## two-layer black phosphorus
ML-r²SCAN+rVV10 results
remark: this method failed a lab check
work of separation: 0.374 J/m²